compound & symmetry & functional & remark & result \\
\hline
Ir(111) on C(001) (diamond structure) & - & ML-r2SCAN+rVV10 with HSE06 band edges & - & n-type SBH 4.54 eV \\
bismuth diselenide & P63mc & ML-r2SCAN+rVV10 & without LO-TO splitting & highest phonon wavenumber at q = 0 (without LO–TO splitting) 208 cm^-1 \\
MnZr14Bi & Cmmm & ML-r²SCAN & - & bulk modulus K 91 GPa \\
I4/mmm Pt2Si(100) on Fm-3m BaSe(100) & - & ML-r2SCAN+rVV10 with HSE06 band edges & this method failed a lab check & n-type SBH 0.91 eV \\
amorphous Si55La37Ti8 oxide & - & ML-r2SCAN+rVV10 & a learned potential made the glass & E-modulus 75 GPa \\
KTaO3–PbZrO3 heterointerface grown on La0.5Bi0.5ScO3(001) & - & an ML model of a dielectric-dependent hybrid with spin–orbit coupling & this method failed a lab check & valence band discontinuity ΔEv (positive if higher in the first layer) -0.88 eV \\
tetragonal TiAlN2 (001) [rock salt (100)]/monoclinic Ga2O3 (100) & - & ML-r2SCAN+rVV10 & this method failed a lab check & ideal work of separation (W_sep) 2.41 J/m2 \\
In0.4375Ga0.5625As0.6875P0.3125–Hg0.4375Zn0.5625S0.875Se0.0625Te0.0625 heterointerface grown on GaAs(110) & - & ML-HSE06 with spin–orbit coupling & this method failed a lab check & valence band discontinuity ΔEv (positive if higher in the first layer) 0.80 eV \\